Values estimated by a neural network (not calculations).

crystal  theory  remark  formation energy per atom [eV/atom]
Zn0.62Ge0.31Al0.07O1.345 glass  ML-r2SCAN+rVV10  a learned potential made the glass  -1.8
amorphous Hf42La35Al23 oxide  ML-r2SCAN+rVV10  a learned potential made the glass  -3.7
amorphous Sc67Al33 oxide  ML-r2SCAN+rVV10  a learned potential made the glass  -3.6
La0.96Zr0.04O1.52 glass  ML-r2SCAN+rVV10  a learned potential made the glass  -3.7
ScMgOxNy glass (Sc:Mg = 60:40, O:N = 68:32)  ML-r2SCAN+rVV10  a learned potential made the glass  -2.7
amorphous Si90Te10 oxynitride with 75% N  ML-r2SCAN+rVV10  a learned potential made the glass  -1.4
B10Co64Ni19Ti7 glass  ML-r2SCAN  a learned potential made the glass  0.0
amorphous P91B9 at 2.192 g/cm³  ML-r2SCAN+rVV10  a learned potential made the glass  0.2
C37H10Sb53 glass (2.130 g/cm3)  ML-r2SCAN+rVV10  a learned potential made the glass  0.2
Al40C9Mn51 glass  ML-r2SCAN  a learned potential made the glass  0.0
B25P18Si57 glass  ML-r2SCAN  a learned potential made the glass  0.1
H40La56Ti4 glass (2.264 g/cm3)  ML-r2SCAN+rVV10  a learned potential made the glass  -0.3
Ge15Sb40Te45 glass  ML-r2SCAN+rVV10  a learned potential made the glass  0.1
Al0.78Mg0.16Na0.06O1.36 glass  ML-r2SCAN+rVV10  a learned potential made the glass  -3.1
Hf0.79Al0.17Ti0.04O1.915 glass  ML-r2SCAN+rVV10  a learned potential made the glass  -3.6
amorphous In38Ni24Se20Zn18 oxide  ML-r2SCAN+rVV10  a learned potential made the glass  -1.6